# Machine-learning estimates for real and hypothetical materials (not calculations)

Ba5(BO3)3F [C2221] by ML-r²SCAN -> ε∞ 3.05
Au3Zn deposited on InAlAs2(110) by ML-r²SCAN with HSE06 band edges (remark: this method failed a lab check) -> n-type Schottky barrier 0.75 eV
Tm2S3 [No. 62], (001) slab, from the bulk band edges by ML-r²SCAN+rVV10 (remark: 4f levels left out) -> ionisation energy 5.27 eV
LaEuMgO4 [No. 107] by ML-r²SCAN -> average electron effective mass 15.6 m_0
film of ZrV on amorphous Al2O3, with 2 interfacial O atoms per nm² by ML-r²SCAN (remark: a learned potential made the glass; this method failed a lab check) -> effective work function of the metal on the dielectric 3.58 eV
Cmcm TiSi2(010) on Pca21 HfO2(100) by ML-r²SCAN+rVV10 with HSE06 band edges (remark: this method failed a lab check) -> n-type Schottky barrier 1.50 eV
Sc3RuBr4 [No. 88] by ML-HSE06 -> estimated energy band gap 0.14 eV
Zn7WS9 [Cmcm] by ML-HSE06 -> ε∞ 5.73
MgZn2Si3As6 [No. 43], (131) slab by ML-r²SCAN -> E_surf 0.74 J m-2
Ti3TaSi [Pm-3m], (111) surface by ML-r²SCAN -> work function Φ 4.34 eV
K2TiF6 [Fm-3m] by ML-HSE06 -> estimated energy band gap 7.33 eV
ScFe9PdO15 [No. 8] by ML-HSE06 -> estimated energy band gap 1.64 eV
Tl2SiF6 [No. 225] by ML-r²SCAN -> effective mass of holes 2.19 m_0
Tb2Co2Ga [No. 71], (001) slab by ML-r²SCAN -> work function Φ 2.27 eV
Bi0.5Y0.5ScO3/YInO3, pseudomorphic on Ba0.5Ca0.5ZrO3(001) by an ML model of a dielectric-dependent hybrid+SOC (remark: this method failed a lab check) -> conduction band lineup (YInO3 measured from Y0.5Bi0.5ScO3) -0.06 eV
C26H26N2O3S [No. 1], (111) slab, from the bulk band edges by ML-r²SCAN+rVV10 -> ionisation energy 5.39 eV
LaPt5 deposited on BP(110) by ML-r²SCAN -> specific interface energy γi 1.20 J m-2
amorphous In45Sn29Ni15Zn11 oxide by ML-r²SCAN (remark: a learned potential made the glass) -> static relative permittivity εr 15.4
Im-3m W(111) on R-3m Bi2Te3(0001) by ML-r²SCAN+rVV10 with HSE06 band edges (remark: this method failed a lab check) -> n-type Schottky barrier -0.65 eV
Ca4LuNi3MoBrO14 [No. 1] by ML-HSE06 -> estimated energy band gap 1.81 eV
amorphous La67Bi33 oxide by ML-r²SCAN with HSE06's shift (remark: a learned potential made the glass; this method failed a lab check) -> estimated Tauc-plot optical bandgap 3.40 eV
amorphous Ta72Y24W4 oxynitride with 32% N by ML-r²SCAN+rVV10 (remark: a learned potential made the glass) -> elastic modulus (E) 122 GPa
SrBiO3 [No. 15] by ML-r²SCAN -> effective mass of holes 1.24 m_0
BaMgGeTe4 [No. 12], at 300 K by ML-r²SCAN -> lattice contribution to thermal conductivity in the isotopically pure limit 0.57 W/(m·K)